Within ML-r2SCAN, Be3ZnTe2S2 in P1 is found to have an electronic permittivity by r2SCAN of 6.22.
TiHf7O16 in No. 2 was studied in ML-r2SCAN, where its electronic permittivity equals 4.81.
TaHfBaRbO6 in No. 63 was studied in ML-r2SCAN, where its electronic permittivity equals 4.33.
Within ML-r²SCAN and r²SCAN+rVV10, Sc5C2Cl9 in No. 25 is found to have an electronic permittivity of 4.25.
CdHgSi2P4 in No. 82 was studied in ML-r2SCAN, where its electronic permittivity by r2SCAN equals 10.7.
In4BeS7 in No. 9 was studied in ML-r2SCAN, where its electronic permittivity by r2SCAN equals 5.73.
In7AlS6 in No. 51 was studied in ML-r²SCAN and r²SCAN+rVV10, where its electronic permittivity equals 10.4.
VInPdO6 in No. 102 was studied in ML-HSE06, where its electronic permittivity equals 7.99.
Within ML-r2SCAN, high-temperature monoclinic bismuth orthophosphate is found to have an electronic permittivity of 3.79.
MoO2Cl2 in C2/m was studied in ML-HSE06, where its electronic permittivity equals 3.68.
MgSr2RaSi2O8 in No. 1 was studied in ML-r2SCAN, where its electronic permittivity equals 3.07.
Ag2NaAsS4 in No. 160 was studied in ML-r2SCAN, where its electronic permittivity by r2SCAN equals 5.78.
Within ML-r2SCAN, SnTa2O6 in C2/c is found to have an electronic permittivity by r2SCAN of 5.58.
Within ML-r2SCAN, Nb2O5 (diniobium pentoxide) in No. 55 is found to have an electronic permittivity by r2SCAN of 5.04.
Within ML-r2SCAN, Ca2PaN3 in Cmcm is found to have an electronic permittivity by r2SCAN of 6.28.
Within ML-HSE06, Bi2CdSrO5 in No. 15 is found to have an electronic permittivity of 4.53.
Within ML-r²SCAN and r²SCAN+rVV10, Na2PoO6H6 in No. 147 is found to have an electronic permittivity of 3.01.
Within ML-r2SCAN, Bi3LaPbSi3O13 in No. 173 is found to have an electronic permittivity by r2SCAN of 4.25.
Within ML-HSE06, Co2As2O5 in No. 2 is found to have an electronic permittivity of 3.76.
Within ML-HSE06, Rb2K2OAt2 in I4/mmm is found to have an electronic permittivity of 2.96.
Within ML-r²SCAN and r²SCAN+rVV10, La3Sr2Na3BaSe6S3 in No. 63 is found to have an electronic permittivity of 5.04.
Rb3K(CO3)2 in P-3m1 was studied in ML-r2SCAN, where its electronic permittivity equals 2.29.
C4H5ClN2O4 in No. 14 was studied in ML-r2SCAN, where its electronic permittivity by r2SCAN equals 2.73.
Mg4Cu2O7 in Amm2 was studied in ML-HSE06, where its electronic permittivity equals 4.54.